{"formula": "monoclinic Na7GaCl8", "sg": "#14", "xc": "ML-r²SCAN+rVV10", "predicted E_gap [eV]": 4.3}
{"formula": "C20H28CuN10O8", "sg": "P-1", "xc": "ML-r²SCAN+rVV10", "effective mass of a hole (m*_h) [m0]": 23}
{"formula": "NaBeBrF2", "sg": "Pnma", "xc": "ML-r2SCAN", "electronic part of the relative permittivity at the r²SCAN level": 2.2}
{"formula": "orthorhombic Ba2HfSe4", "sg": "#55", "xc": "ML-r²SCAN and r²SCAN+rVV10", "ε_∞": 6.5}
{"formula": "rhombohedral Hf2W4Co6Si", "sg": "#166", "xc": "ML-r2SCAN", "elastic shear modulus [GPa]": 132}
{"formula": "IrAsSe", "sg": "P213", "case": "(100) surface", "xc": "ML-r2SCAN", "surface formation energy [J/m2]": 1.4}
{"formula": "tetragonal Cs2SbAsCl8", "sg": "#111", "xc": "ML-DD-r²SCANH with spin-orbit coupling", "predicted E_gap [eV]": 3.5}
{"formula": "tetragonal NiMoTeO6", "sg": "#113", "xc": "ML-r²SCAN+rVV10", "effective mass of a hole (m*_h) [m0]": 4}
{"formula": "tetragonal Cs3Ga2AlTe6", "sg": "#119", "xc": "ML-r²SCAN+rVV10", "elastic shear modulus [GPa]": 12}
{"formula": "I-42d ZnSnAs2(110) on Ibam SiS2(010)", "xc": "ML-r²SCAN+rVV10", "remark": "this method failed a lab check", "interface separation energy [J/m2]": 0.2}
{"formula": "amorphous Al0.59La0.23Ge0.12Hf0.06O1.023N0.378", "xc": "ML-r²SCAN+rVV10", "remark": "a learned potential made the glass", "density [g/cm³]": 4.7}
{"formula": "Cs2KErF6", "sg": "Fm-3m", "xc": "ML-r2SCAN", "effective mass of a hole (m*_h) [m0]": 10}
{"formula": "In0.5625Al0.1875Ga0.25As/InxGa1−xAs (x = 0.375) grown on GaAs(001)", "xc": "ML-HSE06+SOC", "remark": "this method failed a lab check", "barrier height for holes going from In0.5625Al0.1875Ga0.25As to In0.375Ga0.625As [eV]": -0.1}
{"formula": "Th(100) [Fm-3m]/C(111) [Fd-3m] interface", "xc": "ML-r²SCAN+rVV10 with HSE06 band edges", "remark": "this method failed a lab check", "E_c − E_F at the interface [eV]": 4.1}
{"formula": "tetragonal AgCuHgSnSe4 (101) surface", "sg": "#82", "xc": "ML-r2SCAN", "surface formation energy [J/m2]": 0.3}
{"formula": "Sr3V2O8(0001) [R-3m]/SiS2(110) [Ibam] interface", "xc": "ML-r²SCAN+rVV10 with HSE06 band edges", "barrier height for holes going from Sr3V2O8 to SiS2 [eV]": 1.3}
{"formula": "monoclinic SbH4PO4F6", "sg": "#15", "xc": "ML-r²SCAN+rVV10", "average electron effective mass [m0]": 0.9}
{"formula": "orthorhombic LiSH (120) surface", "sg": "#40", "case": "from the bulk band edges", "xc": "ML-HSE06", "VBM depth below vacuum [eV]": 6.2}
{"formula": "amorphous As6Te25Se69 (at.%)", "xc": "ML-r²SCAN+rVV10", "remark": "a learned potential made the glass", "density [g/cm³]": 4.7}
{"formula": "monoclinic Rb13U2Pa4NbAs16", "sg": "#12", "xc": "ML-r²SCAN+rVV10", "ΔE_f [eV/atom]": -0.8}
{"formula": "monolayer GeSe on IrTe2", "xc": "ML-r²SCAN+rVV10", "rigid work of separation [J/m2]": 0.4}
{"formula": "YbCoGaO4", "sg": "R3m", "case": "(11-20) surface", "xc": "ML-r²SCAN+U", "VBM depth below vacuum [eV]": 5.1}
{"formula": "glassy Si-Ta-Sr-O-N (cation ratio Si:Ta:Sr = 80:14:6, N/(N+O) = 0.18)", "xc": "ML-HSE06", "remark": "a learned potential made the glass", "predicted bandgap with tail states [eV]": 3.8}
{"formula": "CaSe2O6F2", "sg": "P-3", "xc": "ML-r²SCAN+rVV10", "remark": "without LO-TO splitting", "top zone-centre optical mode [cm-1]": 967}
{"formula": "InxAl1−xP (x = 0.8125)/MgS1−xSex (x = 0.375) grown on InAs(001)", "xc": "ML-HSE06+SOC", "remark": "this method failed a lab check", "barrier height for electrons going from In0.8125Al0.1875P to MgS0.625Se0.375 [eV]": 0.7}
{"formula": "Y2SiO5(001) (X2 oxyorthosilicate type)–Nb(110) interface", "xc": "ML-r²SCAN+rVV10 with HSE06 band edges", "E_c − E_F at the interface [eV]": 2.4}
{"formula": "C11H11BrO2S", "sg": "Cc", "case": "interstitial S, in the growth that favours it most", "xc": "ML-r²SCAN with HSE06 band edges", "remark": "further charges may be stable", "defect formation energy at mid-gap [eV]": 1.0}
{"formula": "Sr(0001) [P6_3/mmc]/Rb2Se3(010) [Cmc2_1] interface", "xc": "ML-r²SCAN+rVV10 with HSE06 band edges", "remark": "this method failed a lab check", "E_c − E_F at the interface [eV]": 0.1}
{"formula": "Si1−xGex (x = 0.75)/Si1−xGex (x = 0.5) grown on Si0.75Ge0.25(001)", "xc": "ML-HSE06+SOC", "remark": "this method failed a lab check", "barrier height for electrons going from Si0.25Ge0.75 to Si0.5Ge0.5 [eV]": -0.1}
{"formula": "monoclinic Bi2MgTiO6", "sg": "#14", "xc": "ML-r²SCAN+U", "remark": "without LO-TO splitting", "top zone-centre optical mode [cm-1]": 668}
{"formula": "Ag(111) contact to monolayer WSSe (Se side down)", "xc": "ML-r²SCAN+rVV10", "rigid work of separation [J/m2]": 0.6}
{"formula": "Sb(0001) contact to monolayer GeSe", "xc": "ML-r²SCAN+rVV10 with HSE06 band edges", "remark": "this method failed a lab check", "E_c − E_F at the interface [eV]": 1.0}